compound & symmetry & case & method & result \\
\hline
V & P63/mmc & dilute Sr solute & ML-r²SCAN & solution energy relative to the elemental solute 4.65 eV \\
(100) tetragonal ZrLuLaSiO₈ surface & I-4m2 & from the bulk band edges & ML-r²SCAN & IP 6.72 eV \\